Neural-network predictions for known or invented materials (not simulated directly)

| Formula | Space group | Theory | Longitudinal sound speed [km/s] |
|---|---|---|---|
| MgTiPtCu | F-43m | ML-r2SCAN | 4.8 |
| monoclinic CH8BNaN2O | #15 | ML-r2SCAN+rVV10 | 4.4 |
| tetragonal barium platinum silver nitride Ba2PtAgN | #123 | ML-r2SCAN | 3.6 |
| triclinic Hf2O12Se3 | #2 | ML-r2SCAN | 3.8 |
| tetragonal cerium palladium silicide CePd2Si2 | #139 | ML-r2SCAN | 5.2 |
| monoclinic FeSbSe | #14 | ML-r2SCAN | 5.3 |
| monoclinic calcium yttrium copper selenide CaYCuSe3 | #11 | ML-r2SCAN | 4.2 |
| orthorhombic iron rhodium nitride FeRhN2 | #26 | ML-r2SCAN | 6.0 |
| BaSrSi3O8 | P21/c | ML-r2SCAN | 5.6 |
| orthorhombic AgAl24Cu8P8Zn3 | #65 | ML-r2SCAN | 6.6 |
| monoclinic In2Li2SiTe6 | #9 | ML-r2SCAN+rVV10 | 2.9 |
| orthorhombic Y3CoRh2 intermetallic | #65 | ML-r2SCAN | 4.6 |
| orthorhombic tantalum platinum boride Ta3Pt2B4 | #71 | ML-r2SCAN | 5.6 |
| tetragonal ordered CaIn4.5Ga0.5 | #123 | ML-r2SCAN | 3.0 |
| orthorhombic Sm4AuGa3 intermetallic | #25 | ML-r2SCAN | 3.6 |
| orthorhombic radium silver scandium telluride RaAgScTe3 | #63 | ML-r2SCAN+rVV10 | 3.2 |